BaKO$_6$TaTi (R3m, No. 160), temperature: 300 K / ML-r2SCAN+U / lattice thermal conductivity κ$_l$ in the absence of isotopic disorder: 5.0 W/(m·K)